Output of a DFT surrogate for known or invented materials (not first-principles results).

ML-r2SCAN with HSE06 band edges run on Nb₆C₅/BeTe (110) interface (remark: this method failed a lab check) finished: Ec − EF at the interface = 1.71 eV
ML-r2SCAN with HSE06 band edges run on CuAl₂/AlGaN₂ (10-10) interface (remark: this method failed a lab check) finished: Ec − EF at the interface = 1.64 eV
ML-r2SCAN with HSE06 band edges run on ErAu2 on Si(001) (remark: this method failed a lab check; 4f levels left out) finished: Ec − EF at the interface = 0.24 eV
ML-r2SCAN with HSE06 band edges run on Ti₅Sn₃/AlGaSb₂ (110) interface (remark: this method failed a lab check) finished: Ec − EF at the interface = 0.38 eV
ML-r2SCAN with HSE06 band edges run on Cr₃Ge/O-terminated diamond (111) interface (remark: this method failed a lab check) finished: Ec − EF at the interface = 2.81 eV
ML-r2SCAN with HSE06 band edges run on MgCu₂/Si (111) interface, with Sb segregation (remark: this method failed a lab check) finished: Ec − EF at the interface = 0.37 eV
ML-r2SCAN with HSE06 band edges run on ZrGe/InAs (110) interface (remark: this method failed a lab check) finished: Ec − EF at the interface = -0.48 eV
ML-r2SCAN with HSE06 band edges run on ZrVSi/3C-SiC (001) interface (remark: this method failed a lab check) finished: Ec − EF at the interface = 0.39 eV
ML-r2SCAN with HSE06 band edges run on Ta₂Co/InAlAs₂ (001) interface (remark: this method failed a lab check) finished: Ec − EF at the interface = 0.66 eV
ML-r2SCAN with HSE06 band edges run on NiSi on diamond(111) (remark: this method failed a lab check) finished: Ec − EF at the interface = 4.52 eV
ML-r2SCAN with HSE06 band edges run on Hf₂Si/AlGaSb₂ (001) interface (remark: this method failed a lab check) finished: Ec − EF at the interface = 0.50 eV
ML-r2SCAN with HSE06 band edges run on MnNi₃/Ge (001) interface (remark: this method failed a lab check) finished: Ec − EF at the interface = 0.56 eV
ML-r2SCAN with HSE06 band edges run on RhSn₂/Ge (111) interface (remark: this method failed a lab check) finished: Ec − EF at the interface = 0.67 eV
ML-r2SCAN with HSE06 band edges run on Nb₅Si₃/BAs (110) interface (remark: this method failed a lab check) finished: Ec − EF at the interface = 1.39 eV
ML-r2SCAN with HSE06 band edges run on Pt₂Ga₃/In₂AsP (001) interface (remark: this method failed a lab check) finished: Ec − EF at the interface = 0.04 eV
ML-r2SCAN with HSE06 band edges run on NiAl on Si(110), with segregated As (remark: this method failed a lab check) finished: Ec − EF at the interface = 0.31 eV
ML-r2SCAN with HSE06 band edges run on ScAl3 on ZnO(000-1) (remark: this method failed a lab check) finished: Ec − EF at the interface = -0.13 eV
ML-r2SCAN with HSE06 band edges run on ZrC/Si (111) interface, with Mo segregation (remark: this method failed a lab check) finished: Ec − EF at the interface = 0.42 eV
ML-r2SCAN with HSE06 band edges run on AuGa₂/CdTe (001) interface (remark: this method failed a lab check) finished: Ec − EF at the interface = 0.33 eV
ML-r2SCAN with HSE06 band edges run on Zn/SiGe (110) interface (remark: this method failed a lab check) finished: Ec − EF at the interface = 0.81 eV
ML-r2SCAN with HSE06 band edges run on Eu/AlGaN₂ (0001) interface (remark: this method failed a lab check) finished: Ec − EF at the interface = 0.67 eV
ML-r2SCAN with HSE06 band edges run on MoN/diamond (001) interface (remark: this method failed a lab check) finished: Ec − EF at the interface = 4.13 eV
ML-r2SCAN with HSE06 band edges run on YRh on β-Ga2O3(100) (remark: this method failed a lab check) finished: Ec − EF at the interface = 0.07 eV
ML-r2SCAN with HSE06 band edges run on MoP on 6H-SiC(0001) (remark: this method failed a lab check) finished: Ec − EF at the interface = 0.63 eV
ML-r2SCAN with HSE06 band edges run on WIr₃/AlGaN₂ (0001) interface (remark: this method failed a lab check) finished: Ec − EF at the interface = 2.41 eV
ML-r2SCAN with HSE06 band edges run on NbPtSi/InGaAs₂ (110) interface (remark: this method failed a lab check) finished: Ec − EF at the interface = -0.08 eV
ML-r2SCAN with HSE06 band edges run on MgAg/CdTe (001) interface (remark: this method failed a lab check) finished: Ec − EF at the interface = 0.08 eV
ML-r2SCAN with HSE06 band edges run on Sc₅Sn₃/GaP (110) interface (remark: this method failed a lab check) finished: Ec − EF at the interface = 1.02 eV
ML-r2SCAN with HSE06 band edges run on ZrB₂/Si (001) interface, with Sr segregation (remark: this method failed a lab check) finished: Ec − EF at the interface = 0.27 eV
ML-r2SCAN with HSE06 band edges run on Zr₆FeAl₂/Si (110) interface (remark: this method failed a lab check) finished: Ec − EF at the interface = 0.32 eV
ML-r2SCAN with HSE06 band edges run on PdH on H-terminated diamond(110) (remark: this method failed a lab check) finished: Ec − EF at the interface = 4.90 eV
ML-r2SCAN with HSE06 band edges run on LaGa₂/β-Ga₂O₃ (100) interface (remark: this method failed a lab check) finished: Ec − EF at the interface = 0.06 eV